{"formula": "PdCuAu5", "sg": "Cmmm, orthorhombic", "case": "(131) slab", "xc": "ML-RPBE", "Ead of O using RPBE [eV]": 1.89}
{"formula": "Sc2Mn3Ru", "sg": "C2/m, monoclinic", "xc": "ML-DFT-r2SCAN", "formation energy [eV/atom]": -0.25}
{"formula": "CsTl2NbO4", "sg": "C2/m, monoclinic", "xc": "ML-r2SCAN+rVV10", "incompressibility [GPa]": 24.0}
{"formula": "Hg0.4375Mg0.5625Se/Ge on GaAs(001)", "xc": "ML-HSE06 with spin–orbit coupling", "remark": "this method failed a lab check", "conduction-band edge of Ge above that of Hg0.4375Mg0.5625Se [eV]": 0.45}
{"formula": "amorphous Gd75In25 oxide", "xc": "ML-r2SCAN+rVV10", "remark": "a learned potential made the glass", "modulus of elasticity in tension [GPa]": 100}
{"formula": "Sr4Cu5NiAs6", "sg": "Immm", "xc": "ML-DFT-r2SCAN", "predicted band gap Eg [eV]": 0.00}
{"formula": "U2Cu9Al", "sg": "Immm, orthorhombic", "xc": "ML-DFT-PBEsol", "predicted band gap Eg [eV]": 0.00}
{"formula": "Ag(110)/1L-ZrS2 junction", "xc": "ML-r2SCAN+rVV10 with HSE06 band edges", "remark": "this method failed a lab check", "barrier height ΦBn [eV]": 0.29}
{"formula": "Ti6Al4Cd3O21", "sg": "Immm, orthorhombic", "xc": "ML-HSE06, on the structure from r2SCANh", "electronic contribution to the relative permittivity at the HSE06 level": 4.42}
{"formula": "CaBr2", "sg": "P42/mnm", "case": "(110) surface", "xc": "ML-DFT-r2SCAN", "VBM depth below vacuum [eV]": 7.35}
{"formula": "PaRu", "sg": "Pm-3m, cubic", "case": "neutral V_{Ru} defect, Ru-rich", "xc": "ML-DFT-r2SCAN", "formation enthalpy [eV]": 0.97}
{"formula": "monolayer PdS2 on Td-MoTe2", "xc": "ML-r2SCAN+rVV10", "unrelaxed work of adhesion [J/m²]": 0.28}
{"formula": "CaTiO3", "sg": "Pnma", "case": "O migration by the vacancy mechanism, charge: -2, path: the easiest", "xc": "ML-r2SCAN+U on a learned potential's paths", "migration energy [eV]": 0.57}
{"formula": "non-crystalline Zr–B–Y–O–N (29 at.% Zr, 3.9 at.% B, 2.9 at.% Y, 55.8 at.% O and 8.3 at.% N)", "xc": "ML-r2SCAN+rVV10", "remark": "a learned potential made the glass", "modulus of elasticity in tension [GPa]": 134}
{"formula": "TaSbF10", "sg": "P-1, triclinic", "case": "(01-4) slab, from the bulk band edges", "xc": "ML-r2SCAN+rVV10", "VBM depth below vacuum [eV]": 11.06}
{"formula": "junction between AlAs1−xPx (x = 0.0625) and GaAs1−xPx (x = 0.8125), coherently strained to (001)-oriented GaAs", "xc": "ML-HSE06 with spin–orbit coupling", "remark": "this method failed a lab check", "valence-band edge of AlAs0.9375P0.0625 above that of GaAs0.1875P0.8125 [eV]": -0.39}
{"formula": "C6H4O2NI", "sg": "P21, monoclinic", "case": "(001) slab", "xc": "ML-r2SCAN+rVV10", "VBM depth below vacuum [eV]": 5.87}
{"formula": "SrCa2F6", "sg": "P-3m1, trigonal", "case": "V_{Sr} defect", "xc": "ML-DFT-HSE06", "remark": "further charges may be stable", "(+1/0) donor level above the valence band [eV]": 0.90}
{"formula": "WSe2(0001) [P63/mmc]/BaCu2S2(001) [Pnma] interface", "xc": "ML-r2SCAN+rVV10", "remark": "this method failed a lab check", "work of separation (WoS) [J/m²]": 0.49}
{"formula": "Fe(110) on YF3(010) (β-YF3 structure)", "xc": "ML-r2SCAN+rVV10", "remark": "this method failed a lab check", "interfacial cleavage energy [J/m²]": 0.56}
{"formula": "Al18Ga7Co3Rh3", "sg": "R-3m, rhombohedral", "case": "(01-15) slab", "xc": "ML-RPBE", "Ead of H using RPBE [eV]": -0.26}
{"formula": "HgZn2Te3", "sg": "Cmc21, orthorhombic", "case": "Te_{Hg} defect", "xc": "ML-r2SCAN+rVV10 with HSE06 band edges", "remark": "further charges may be stable", "(+1/0) donor level above the valence band [eV]": 0.25}
{"formula": "Ba5La3Al4O16", "sg": "P1, triclinic", "xc": "ML-r2SCAN+rVV10", "formation energy [eV/atom]": -3.32}
{"formula": "Sc2MoO6", "sg": "P42/mnm, tetragonal", "case": "(201) slab", "xc": "ML-DFT-r2SCAN", "surface energy γ [J/m²]": 1.00}
{"formula": "non-crystalline CoAlH (atomic ratio Co:Al:H = 74:9:17, 2.428 g/cm3)", "xc": "ML-r2SCAN+rVV10", "remark": "a learned potential made the glass", "modulus of elasticity in tension [GPa]": 189}
{"formula": "In0.1875Ga0.8125As0.4375Sb0.5625/Ga0.5625Al0.4375As0.4375P0.5625 on GaSb(001)", "xc": "ML-HSE06 with spin–orbit coupling", "remark": "this method failed a lab check", "conduction-band edge of Ga0.5625Al0.4375As0.4375P0.5625 above that of In0.1875Ga0.8125As0.4375Sb0.5625 [eV]": 0.12}
{"formula": "Na(110) coating on olivine-structured BeAl2O4(100)", "xc": "ML-r2SCAN+rVV10", "remark": "this method failed a lab check", "interfacial cleavage energy [J/m²]": 1.30}
{"formula": "Y2Pt9P", "sg": "P4/mmm, tetragonal", "xc": "ML-DFT-r2SCAN", "modulus of rigidity (G) [GPa]": 64}
{"formula": "Bi25BO40", "sg": "P23, cubic", "case": "B_{Bi} defect", "xc": "ML-DD-RSH-CAM", "remark": "further charges may be stable", "(+1/0) donor level above the valence band [eV]": 1.43}
{"formula": "Cs6SBr4", "sg": "R-3c, rhombohedral", "xc": "ML-HSE06 with spin-orbit coupling where it matters, over all directions", "effective mass of electrons [m_e]": 0.41}
{"formula": "non-crystalline Li–Zn–Ti–O (27 at.% Li, 21.6 at.% Zn, 5.4 at.% Ti and 45.9 at.% O)", "xc": "ML-r2SCAN with HSE06's shift", "remark": "a learned potential made the glass; this method failed a lab check", "predicted Tauc-plot optical bandgap [eV]": 3.61}
{"formula": "Cd in Rh at 500 K", "xc": "ML-DFT-r2SCAN", "grain boundary segregation free energy [eV]": -0.61}